Source of all values: a machine-learned model estimating the named method's output, not calculations or measurements. Some random noise has been added.

Method: estimated HSE06; property: attachment energy (one extra neutral interstitial joining a neutral cluster, positive if bound); structure: an extra S atom between lattice sites bound to a dopant-vacancy complex of composition Zn3V in germanium; value: 5.0 eV.
Using estimated HSE06, we find that the pair binding energy for the nearest-neighbour pair of the Sn_Ge substitutional defect and the Ga_Ge substitutional defect in SiGe (remark: all defects neutral) is 0.2 eV.
Method: estimated HSE06; property: binding energy (drop in energy from two distant neutral defects to one neutral pair); structure: the 1NN complex of one Ti atom in place of a host Si atom with the P-on-Si substitution in Si (Fd-3m); value: about 1.3 eV.
The binding energy of the added interstitial that estimated HSE06 assigns to a cluster of four C substituted next to a vacancy in Si (Fd-3m) with Sc at an interstitial site attached (remark: all defects neutral) is about 6.0 eV.
As for an interstitial vanadium atom adjacent to the O-on-Ge substitution in SiGe, ordered as zinc blende (the real alloy is random), the binding energy (separated minus paired, all defects neutral) with estimated HSE06 comes out at about 2.5 eV.
Our estimated HSE06 estimate of the trap binding energy (last interstitial only, all species neutral, positive if trapped) for a dopant-vacancy complex of composition Zn3V in Ge with B at an interstitial site attached is 3.3 eV.
Property: binding energy (energy released when two neutral defects form a neutral pair); system: substitutional Na on the Ge site directly beside P on a host lattice site in germanium; estimated HSE06 value: 1.9 eV.
The binding energy (drop in energy from two distant neutral defects to one neutral pair) obtained with estimated HSE06 for SiGe (F-43m) containing the Ca_Ge substitutional defect and Sc at a site normally held by Ge as nearest neighbours is about 1.9 eV.
